Machine-learning estimates, not calculations

| Compound | Symmetry | System | Method | Remark | Ε(-1/-2) referenced to the valence band edge [eV] |
|---|---|---|---|---|---|
| monoclinic HfO2 | P21/c | complex of lanthanum in place of one hafnium atom and a nickel interstitial | ML-HSE06 | shallow levels aren't counted | 5.49 |